A fitted model's guesses:

We ran ML-r2SCAN meta-GGA on Ga₁₄Mg₃O₂₄ in #8 and found that its maximum g_33 over all directions is 15 mV m/N.